tetragonal ordered ZnSe<sub>0.8</sub>S<sub>0.2</sub> [I-4]
functional: ML-r2SCAN+rVV10
ε(0): 9.3

triclinic Br3 K1 Pb1 [P1]
functional: ML-r2SCAN and r2SCAN+rVV10
ε(0): 12.1

RaSr2In6O12 [P-6]
functional: ML-r2SCAN, with HSE06's ε∞
ε(0): 15.0

triclinic Ag2 Ge1 O3 Se1 Sr1 [P1]
functional: ML-r²SCAN
ε(0): 13.6

SrMg5S6 [C2/m]
functional: ML-PBE0
ε(0): 19.5

Ba2ZnAs2 [Ibam]
functional: ML-r2SCAN and r2SCAN+rVV10
ε(0): 20.0

tetragonal As4 Ni3 O8 [P-42<sub>1</sub>c]
functional: ML-r2SCAN+U and HSE06
ε(0): 8.5

CaPbF6 [Imm2]
functional: ML-r2SCAN+U and HSE06
ε(0): 6.53

monoclinic Ce1 Ga2 Na2 O36 Zr15 [C2/c]
functional: ML-r²SCAN
ε(0): 22.9

monoclinic ordered Li<sub>2</sub>Si<sub>0.75</sub>Ge<sub>0.25</sub>NiO<sub>4</sub> [Pc]
functional: ML-r²SCAN
ε(0): 6.9

monoclinic Fe1 O16 Ta1 Ti4 Zr2 [C2/m]
functional: ML-r2SCAN+U, with PBEsol+U's ε∞
ε(0): 78

monoclinic O24 Sc6 Sr6 U3 W1 [P2<sub>1</sub>]
functional: ML-r2SCAN+U and HSE06
ε(0): 23.7

monoclinic Ag1 Bi1 F6 Zn1 [C2]
functional: ML-r²SCAN
ε(0): 12.2

monoclinic Ca1 Ge4 Se12 Te2 Y2 [P2/m]
functional: ML-r2SCAN and r2SCAN+rVV10
ε(0): 14.5

monoclinic Gd7 In1 Mo12 O48 [Cm]
functional: ML-r2SCAN and HSE06
ε(0): 7.8

La3Ni2IrO9 [C2/c]
functional: ML-r²SCAN
ε(0): 24.8

monoclinic Li2 O9 Si3 Sr2 [Pc]
functional: ML-r²SCAN
ε(0): 7.8

rhombohedral Ba1 O8 P2 Sr2 [R3m]
functional: ML-r²SCAN
ε(0): 13.4

monoclinic As1 F3 O7 Si2 Zr1 [C2/c]
functional: ML-r²SCAN
ε(0): 6.6

triclinic At1 Ca2 Ge1 Lu1 O5 [P-1]
functional: ML-HSE
ε(0): 12.4

Mo2Si(P2O7)2 [C2/c]
functional: ML-r2SCAN+U and HSE06
ε(0): 5.61

monoclinic Na2 S1 Se3 Si1 Zn1 [Pc]
functional: ML-r2SCAN and r2SCAN+rVV10
ε(0): 8.1

orthorhombic Cl3 N1 Y2 [Pbcn]
functional: ML-r²SCAN
ε(0): 10.9

Er<sub>2</sub>Sn<sub>2</sub>O<sub>7</sub> pyrochlore
functional: ML-r²SCAN
ε(0): 19.0